Machine-learning estimates, not calculations

At the ML-r²SCAN+rVV10 level, Mo$_3$B$_2$ (201) on CsGeI$_3$ (11-20) (remark: this method failed a lab check: work of separation) shows a work of separation of 1.51 J/m².